Compound; Space group; System; Theory; Remark; Result
AlAgK2O3; No. 5; -; ML-HSE06; -; electronic permittivity 2.93
Y6Ta2Sc4N3; No. 187; -; ML-r2SCAN; -; shear modulus 47.3 GPa
CsAs5; No. 62; -; ML-r2SCAN; -; hole mass 1.06 m_e
PtSe2 monolayer contacted by RuAl(110); -; -; ML-r2SCAN+rVV10; -; unrelaxed work of separation 1.81 J/m²
ReWCaCsO8; No. 13; -; ML-r2SCAN; -; formation energy -2.43 eV per atom
Ba2CoIn2; C2/m; -; ML-r2SCAN; -; formation energy -0.22 eV per atom
Cu4WO5; C2/m; -; ML-HSE06; -; estimated band gap 1.80 eV
Al5In7Ti; No. 44; -; ML-r2SCAN; -; formation energy 0.02 eV per atom
amorphous germanium-antimony-selenium-sulfur (18 at.% Ge, 10 at.% Sb, 13 at.% Se and 59 at.% S); -; -; an ML model of a learned potential; -; density 3.08 g/cm³
Ga2GeSe(110) surface; No. 122; from the bulk band edges; ML-HSE06; -; ionization energy 5.24 eV
CdPb2TeO6; No. 14; missing Pb atom (v_Pb); ML-HSE06; further charges may be stable; transition level above valence band (0/-1) 0.60 eV
NaCl-type TbP; -; -; ML-r2SCAN; -; phonon-limited resistivity at 300 K 27.2 μΩ cm
KNO3(0001) surface; No. 167; from the bulk band edges; ML-r2SCAN; -; ionization energy 5.64 eV
Sc4Sr4Rb3KBr24; No. 163; -; ML-r2SCAN+rVV10; -; hole mass 7.0 m_e
CoS2(100) (Pa-3) deposited on HfSiO4(110) (I41/amd); -; -; ML-r2SCAN+rVV10; this method failed a lab check; work of separation 0.56 J/m²
Ag3La5; No. 123; neutral missing Ag atom (v_Ag), in the silver-rich limit; ML-r2SCAN; -; formation energy 0.90 eV
amorphous aluminum-antimony-tellurium (34 at.% Al, 6 at.% Sb and 60 at.% Te); -; -; ML-r2SCAN+rVV10; a learned potential made the glass; density 4.81 g/cm³
Ti2SO6; No. 2; -; ML-r2SCAN+U; -; shear modulus 40.6 GPa
amorphous silicon-antimony-sulfur (6 at.% Si, 17 at.% Sb and 77 at.% S); -; -; ML-r2SCAN+D3; a learned potential made the glass; estimated gap without tail states 1.72 eV
GaV2AlMn2S14; No. 129; -; ML-r2SCAN+U; -; hole mass 3.3 m_e
VGe2/Si(001) Schottky junction; -; -; ML-r2SCAN with HSE06 band edges; this method failed a lab check; electron barrier 0.50 eV
CdBe2K3P3(0001) surface; No. 189; -; ML-r2SCAN; -; ionization energy 1.34 eV
amorphous Si0.276N0.724:H (24 at.% H, 2.112 g/cm3); -; -; ML-r2SCAN+rVV10; a learned potential made the glass; formation energy -0.78 eV/atom
AsPt3C(211) surface; No. 221; -; ML-r2SCAN; -; surface energy 0.29 J/m²